Estimates, from a fitted model

# ML-estimated formation energy [eV atom⁻¹]; ML-estimated thermal conductivity [W/m·K]; ML-estimated elastic modulus E [GPa]
Hf5Se4 (I4/m) -1.15, 6.4, 120
Al2CdSi3O10 -3.03, 3.8, 157
copper diiodide (CuI2) -0.23, 1.5, 22.9
ScCl4 (I4/m, #87) -2.06, 2.3, 21.3
Co2Sb -0.06, 13, 153
SrCe0.97Y0.03O2.975 -3.53, 3.4, 146
Al2Cr3Ge4 (P41212, #92) -0.16, 2.6, 179
InAsH2Se5 -0.20, 1.1, 24.1